compound  symmetry  system  theory  work function [eV]
LuNi2  Fd-3m  (100) surface  ML-DFT-r2SCAN  3.5